NbFe7Ru2O12 (space group C2/m) / ML-r2SCAN+U / effective mass (holes): 7.8 m_0
C$_9$H$_{11}$BO$_4$ (space group P-1) / ML-r2SCAN meta-GGA / effective mass (holes): 6.3 m_0